1. SiCuSe (Pnna), neutral Se vacancy, Se-rich: ML-HSE06+D3 E_form 2.61 eV
2. orthorhombic MgB7(011)/cubic Cs2TeCl6(111) interface, fit 2: ML-r2SCAN+rVV10 (remark: this method failed a lab check) interface separation energy 0.56 J m-2
3. magnesium yttrium oxide (Mg4YO6) (#146): ML-DFT-r2SCAN r2SCAN electronic dielectric constant 3.92
4. Ra6YZn(GaO3)6 (#2), temp. 300 K: ML-r2SCAN+U lattice thermal conductivity without isotope scattering 1.58 W m-1 K-1
5. KSc2Te4 (P2/m): ML-r2SCAN+D4 shear modulus G 12.7 GPa
6. Mg2SnSiP4 (#82), P vacancy defect (Vac_P): ML-DD-RSH-CAM (remark: further charges may be stable) (0/−1) defect level above the top of the valence band 1.70 eV
7. amorphous 68.9HfO2·21.9SrO·9.3La2O3: ML-DFT-r2SCAN (remark: a learned potential made the glass) dielectric constant κ (static) 18.3
8. SnBPRuW4 (11-20) surface (#156): ML-DFT-r2SCAN work function 4.40 eV
9. zinc platinum fluoride (ZnPtF6) (#148), neutral Zn vacancy defect (Vac_Zn), μ_Zn at the Zn-rich limit: ML-r2SCAN+U E_form 7.73 eV
10. Cs3Sb (caesium antimonide) (#225): ML-r2SCAN+rVV10, quasi-harmonic to first order average linear CTE at 300 K (r2SCAN) 35.4 10⁻⁶/K
11. RhBi in contact with CdSe(0001): ML-DFT-r2SCAN interfacial energy per unit area (γ_int) 0.42 J m-2
12. amorphous Ge24Si24Ga11Se41: ML-r2SCAN+D3 (remark: a learned potential made the glass) formation energy -0.19 eV/atom